Estimates for ideal, clean interfaces

cubic MgAg(100)/trigonal HfS2(0001) interface
functional: ML-predicted r²SCAN+rVV10
remark: this method failed a lab check: work of separation
ideal work of separation: 1.1 J/m^2

tetragonal WB(001)/cubic Fe(110) interface
functional: ML-predicted r²SCAN+rVV10
ideal work of separation: 5.2 J/m^2

tetragonal Zr2Ni(101)/trigonal SiTe2(0001) interface
functional: ML-predicted r²SCAN+rVV10
ideal work of separation: 3 J/m^2

orthorhombic CaCl2(010)/rhombohedral RbNdS2(10-14) interface
functional: ML-predicted r²SCAN+rVV10
ideal work of separation: 0.5 J/m^2